monoclinic I4TlY (C2/m) by ML-r2SCAN+rVV10 -> predicted dE_g/d ln V 4.52 eV
monoclinic Al3Ba6Cu2Mn4Zn10 (C2/m) by ML-r2SCAN -> ρ_calc 5.31 g cm⁻³
tetragonal Cl4HgK2 (P-42m) by ML-r2SCAN + spin-orbit coupling -> valence-band spin splitting Δ_v 0.05 meV
monoclinic Ba2S5Sc2 (Cc) by ML-r2SCAN+rVV10 -> m_h* along c 0.84 m₀
monoclinic B2Na3O6Sc (P21/c) by ML-r2SCAN + spin-orbit coupling -> valence-band spin splitting Δ_v 0.00 meV
monoclinic BF12NNb2O3 (P21) by ML-r2SCAN+rVV10 -> predicted minimum direct band gap with spin-orbit coupling 4.21 eV
NiPd(BO3)2 (R-3) by ML-r2SCAN+U -> volume dependence of the magnetic moment, ∂ln m/∂ln V 0.06
orthorhombic AsSbSc4Se3 (Cmcm) by ML-r2SCAN (remark: probably metallic, and in good metals electrons carry most of the heat) -> κ_ph,min 0.762 W/mK